| Compound | Space group | Theory | Static dielectric constant κ |
|---|---|---|---|
| Rb2C3O3N3H | Cmcm | ML-DFT-HSE06 | 5.93 |
| orthorhombic ordered Mg0.5Zn0.5F2 | Pnma | ML-DFT-r2SCAN | 7.2 |
| monoclinic BaScHfSbO6 | Pc | ML-HSEsol | 29.9 |
| tetragonal Zn2NbO(PO4)2 | I4cm | ML-r2SCAN+U and HSE06 | 7.3 |
| TlFeO(CO3) | F-43m | ML-r2SCAN+U and HSE06 | 15.2 |
| monoclinic AcWBO6 | P2_1 | ML-DFT-r2SCAN | 12.5 |
| monoclinic FrLiH4PbF8 | P2_1/m | ML-DFT-r2SCAN | 11.4 |
| Ba5SeTe4 | Immm | ML-r2SCAN and r2SCAN+rVV10 | 11.5 |
| LuAlTiO5 | Amm2 | ML-DFT-r2SCAN | 15.8 |
| tetragonal Sn(OH)Br | P4_2/nmc | ML-DFT-HSE06 | 33.1 |
| hexagonal YMg3N3 | P6_3/mmc | ML-DFT-r2SCAN | 20.5 |
| rhombohedral AuCoSe2 | R-3m | ML-DFT-r2SCAN | 14.6 |
| trigonal K3NaP2S6F2 | P-3m1 | ML-DFT-r2SCAN | 6.35 |
| CsCuVO4 | P21/m | ML-r2SCAN and HSE06 | 8.0 |
| rhombohedral NaLaSc3BiSe8 | R-3m | ML-DFT-r2SCAN | 21.6 |
| monoclinic SrFeP2O7 | P2_1/c | ML-r2SCAN+U and HSE06 | 7.6 |
| monoclinic PdAl2O(BO3)2 | Cm | ML-DFT-r2SCAN | 5.05 |
| triclinic Sr3Mo4W2O21 | P1 | ML-DFT-r2SCAN | 10.1 |
| orthorhombic Ca3W2O7 | Imm2 | ML-DFT-r2SCAN | 19.0 |
| triclinic La3Tl3Mo2S4O24 | P-1 | ML-DFT-r2SCAN | 13.1 |
| orthorhombic HfO2Cl2·H2O | Pmn2_1 | ML-r2SCAN and r2SCAN+rVV10 | 7.7 |
| tetragonal SrCuO2 | P4_2/mmc | ML-r2SCAN+U and HSE06 | 12.0 |
| monoclinic Sr2B2O5 | P2_1/c | ML-r2SCANh | 7.3 |
| monoclinic CsKCuPO4 | P2_1/c | ML-DFT-r2SCAN | 6.9 |
| rhombohedral Al2GaBi3O9 | R-3c | ML-DFT-r2SCAN | 55.6 |
| CaNpVO6 | P21/c | ML-r2SCAN and HSE06 | 12.4 |
| triclinic LiMgScTeO6 | P-1 | ML-DFT-r2SCAN | 14.1 |
| rhombohedral MgBe5N4 | R3m | ML-DFT-r2SCAN | 11.8 |
| Na2V3Br8 | R-3m | ML-r2SCAN+U+rVV10 and PBEsol+U | 5.30 |
| orthorhombic Ba8AgP5 | P222_1 | ML-DFT-r2SCAN | 23.7 |
| MgMnCr2Pd2O10 | Pnnm | ML-r2SCAN+U and HSE06 | 13.1 |
| rhombohedral Ca3Pr2Mo4Pt3O24 | R3c | ML-DFT-r2SCAN | 14.6 |